None of the values below was calculated or measured; each is a machine-learned estimate of what the named method would yield. Some random noise has been added.

Q: What is the estimated HSE06 neutral-state binding energy for a single C atom replacing Si with Fe on the Ge sublattice as its nearest neighbour in SiGe? A: 0.52 eV.
The neutral-pair binding energy (positive when the pair is more stable than its separate neutral parts) obtained with estimated HSE06 for the nearest-neighbour pair of Be occupying one Ge site and Sr on the Si sublattice in SiGe, ordered as zinc blende (the real alloy is random) is about 1.6 eV.
Applied to the W(110)/polar orthorhombic hafnia-type HfO2(210) stack with 9.6 atoms of H per square nanometre between the layers (remark: not checked against measurements), estimated r2SCAN gives the relaxed separation work (lower of the values for leaving the impurity on the film or on the substrate) as about 0.71 J/m2.
Density functional theory with estimated HSE06 puts the overall cluster binding energy (all species neutral, positive when more stable than the fully separated parts) for the SSb2V cluster in Si at about 6.0 eV.
Checked the estimated r2SCAN solute segregation energy (energy with the dopant at its preferred interface site less that with it in the semiconductor) for Be occupying one Si site at the junction of amorphous Al0.5Ca0.5O0.91N0.23 and Si3Ge(001) (remark: an idealized interface; a learned potential made the glass) and got -1.3 eV.
